Estimated by a model fitted to DFT

Au(111) on KCl(110) (rock salt structure) | ML-estimated r2SCAN+rVV10 (remark: this method failed a lab check: a work of adhesion's change between two substrates) | ideal work of separation (W_sep): 0.44 J m-2
AgAuF4 (110) grown on RbF (100) | ML-estimated r2SCAN+rVV10 | separation work: 0.46 J m-2
TaIr3 (110) grown on ZnSiAs2 (110) | ML-estimated r2SCAN+rVV10 (remark: this method failed a lab check: work of separation) | separation work: 3.66 J m-2
NiSi (011) grown on Fe (110) | ML-estimated r2SCAN+rVV10 | separation work: 3.9 J m-2
Bi4Se3 (0001) grown on HfMo2 (110) | ML-estimated r2SCAN+rVV10 | separation work: 2.82 J m-2
Ta2N (0001) grown on AlTi4N3 (0001) | ML-estimated r2SCAN+rVV10 | separation work: 6.74 J m-2
FeGa3 (001) grown on CaS (100) | ML-estimated r2SCAN+rVV10 | separation work: 0.56 J m-2
CoSi2 (111) grown on rhombohedral CuAlO2 (11-20) | ML-estimated r2SCAN+rVV10 (remark: this method failed a lab check: work of separation) | separation work: 1.2 J m-2
I41/a BaWO4(112) on P42/mnm ZnF2(100) | ML-estimated r2SCAN+rVV10 | separation work: 0.86 J m-2
KAuO2 (010) grown on CsCl (100) | ML-estimated r2SCAN+rVV10 | separation work: 0.38 J m-2
hexagonal Co (10-10) grown on Cu3Au (100) | ML-estimated r2SCAN+rVV10 | separation work: 3.49 J m-2
P-6m2 TaN(10-11) on P42/mnm MoO2(100) | ML-estimated r2SCAN+rVV10 | separation work: 3.36 J m-2
R32 Ni3S2(21-31) on Pmc21 AlGaN2(100) [wurtzite (11-20)] | ML-estimated r2SCAN+rVV10 (remark: this method failed a lab check: work of separation) | separation work: 0.83 J m-2
SmRh (111) grown on Ti (0001) | ML-estimated r2SCAN+rVV10 | separation work: 4.08 J m-2
InGaSb2 (100) [zincblende (110)] grown on cubic C (100) | ML-estimated r2SCAN+rVV10 | separation work: 3.47 J m-2
CdTe (111)B grown on PbBr2 (001) | ML-estimated r2SCAN+rVV10 | separation work: 0.37 J m-2